These calculated values have been blurred a little, so none is exact

ferroelectric orthorhombic hafnia, Sr substituting for Hf paired with Si substituting for Hf | approximate HSE06 hybrid DFT | Eb for Fermi level in the middle of the gap (energy cost of separating the pair): 1.07 eV